Y3W on amorphous Al2O3 by ML-r²SCAN (remark: a learned potential made the glass; this method failed a lab check) => EWF 3.38 eV
largely disordered BeBi on amorphous ZrO2 by ML-r²SCAN (remark: a learned potential made the glass; this method failed a lab check) => EWF 3.75 eV
crystalline V3Mo on amorphous Al2O3 by ML-r²SCAN (remark: a learned potential made the glass; this method failed a lab check) => EWF 4.02 eV
CuMo/amorphous Al₂O₃ stack, interfacial oxygen 7 nm⁻² by ML-r²SCAN (remark: a learned potential made the glass; this method failed a lab check) => EWF 5.25 eV
Cu₃Al/amorphous HfO₂ stack by ML-r²SCAN (remark: a learned potential made the glass; this method failed a lab check) => EWF 3.85 eV
Zn3Cu on amorphous SiO2 by ML-r²SCAN (remark: a learned potential made the glass; this method failed a lab check) => EWF 4.08 eV
crystalline Pd on amorphous HfO2 with 7 O/nm² between them by ML-r²SCAN (remark: a learned potential made the glass; this method failed a lab check) => EWF 6.35 eV
crystalline W₃Ir/amorphous ZrO₂ stack by ML-r²SCAN (remark: a learned potential made the glass; this method failed a lab check) => EWF 4.17 eV
Mg₃V/amorphous Al₂O₃ stack by ML-r²SCAN (remark: a learned potential made the glass; this method failed a lab check) => EWF 3.40 eV
Nb3Ta on amorphous Al2O3 by ML-r²SCAN (remark: a learned potential made the glass; this method failed a lab check) => EWF 3.86 eV
AuNi/amorphous HfO₂ stack by ML-r²SCAN (remark: a learned potential made the glass; this method failed a lab check) => EWF 4.62 eV
CoSn/amorphous HfSiO₄ stack by ML-r²SCAN (remark: a learned potential made the glass; this method failed a lab check) => EWF 4.58 eV